La-Sr-Sc compound LaSr2Sc (space group Pnma)
functional: ML-DFT-r2SCAN
interband contribution to ε_2 at 1.5 eV: 20

Nb2RuTe4 (niobium ruthenium telluride) (space group C2/m)
functional: ML-DFT-r2SCAN
interband contribution to ε_2 at 1.5 eV: 16